Machine-learning estimates, not calculations

Crystal; Case; Method; Binding energy (isolated defects minus complex) for (I_O–Na_i)^+6 from I_O^+5 + Na_i^+1 [eV]
monoclinic hafnium(IV) oxide; Na_i–I_O pair; ML-predicted HSE06; -0.75